Estimates for ideal, clean interfaces

{"formula": "film of Cr3C2(001) on SiC(100) (F-43m)", "xc": "surrogate r²SCAN+rVV10", "remark": "this method failed a lab check: work of separation", "W_sep [J/m^2]": 5.37}
{"formula": "film of Cr2AlC(0001) on ZrSe2(0001)", "xc": "surrogate r²SCAN+rVV10", "remark": "this method failed a lab check: work of separation", "W_sep [J/m^2]": 1.93}
{"formula": "film of ZrH2(101) on MgAl2O4(100)", "xc": "surrogate r²SCAN+rVV10", "remark": "this method failed a lab check: work of separation", "W_sep [J/m^2]": 1.61}
{"formula": "film of PtSi(100) on ThCu2P2(10-11)", "xc": "surrogate r²SCAN+rVV10", "remark": "this method failed a lab check: work of separation", "W_sep [J/m^2]": 1.92}
{"formula": "Cu(001) on BaWO4(001) (scheelite structure)", "xc": "surrogate r²SCAN+rVV10", "remark": "this method failed a lab check: a work of adhesion's change between two substrates", "W_sep [J/m^2]": 0.72}
{"formula": "film of Bi2Al4O9(010) on YFeO3(001)", "xc": "surrogate r²SCAN+rVV10", "W_sep [J/m^2]": 0.93}
{"formula": "P63/mmc CuS(0001) on R-3m RbNdS2(0001)", "xc": "surrogate r²SCAN+rVV10", "remark": "this method failed a lab check: work of separation", "W_sep [J/m^2]": 0.41}
{"formula": "film of CuAu3(111) on Zr(10-11)", "xc": "surrogate r²SCAN+rVV10", "W_sep [J/m^2]": 3.69}
{"formula": "P63/mmc Ho(10-10) on Pnma GaO2H(100)", "xc": "surrogate r²SCAN+rVV10", "remark": "this method failed a lab check: work of separation", "W_sep [J/m^2]": 2.52}
{"formula": "Rh(001) on a V2C(111) substrate", "xc": "surrogate r²SCAN+rVV10", "remark": "this method has passed no lab check, and failed one on pairs that react", "W_sep [J/m^2]": 5.06}
{"formula": "film of YGe3(001) on body-centered cubic W(110)", "xc": "surrogate r²SCAN+rVV10", "W_sep [J/m^2]": 3.45}
{"formula": "Fd-3m LiZn(111) on Pmmn Cu3Sn(100)", "xc": "surrogate r²SCAN+rVV10", "W_sep [J/m^2]": 1.57}